Surrogate-model predictions

| crystal | functional | work of interfacial separation [J/m^2] |
|---|---|---|
| rhombohedral Al2O3(01-12) on top of hexagonal PbI2(0001) [4H polytype] | ML-predicted r2SCAN+rVV10 | 0.28 |
| monoclinic MgWO4(010) on top of rhombohedral SrNiF6(10-10) | ML-predicted r2SCAN+rVV10 | 0.54 |